amorphous In-Ge-Sn-O (cation ratio In:Ge:Sn = 67:23:10) was studied in ML-r²SCAN+rVV10 (remark: a learned potential made the glass), where its tensile modulus equals 102 GPa.
amorphous molybdenum-silicon-nitrogen (25 at.% Mo, 19 at.% Si and 56 at.% N) was studied in ML-DFT (r2SCAN) (remark: a learned potential made the glass; the modulus is about 15% above a fully relaxed glass's), where its tensile modulus equals 179 GPa.
Within ML-r²SCAN+rVV10, amorphous La₁₉.₈Ta₁₁.₄Ca₆.₈O₅₅.₈N₆.₂ (remark: a learned potential made the glass) is found to have a tensile modulus of 82 GPa.
amorphous Zr-Ti-Hf-Y-O (cation ratio Zr:Ti:Hf:Y = 33:31:25:11) was studied in ML-r²SCAN+rVV10 (remark: a learned potential made the glass), where its tensile modulus equals 134 GPa.
Within ML-r²SCAN+rVV10, amorphous Si-Te-Zn-O (cation ratio Si:Te:Zn = 69:17:14) (remark: a learned potential made the glass) is found to have a tensile modulus of 56 GPa.
Within ML-r²SCAN+rVV10, amorphous Al-Ta-O (cation ratio Al:Ta = 54:46) (remark: a learned potential made the glass) is found to have a tensile modulus of 115 GPa.
Within ML-r²SCAN+rVV10, amorphous Zr-Al-O (cation ratio Zr:Al = 71:29) (remark: a learned potential made the glass) is found to have a tensile modulus of 144 GPa.
Within ML-r²SCAN+rVV10, amorphous Si22Ge13Te36Se29 (remark: a learned potential made the glass) is found to have a tensile modulus of 16.4 GPa.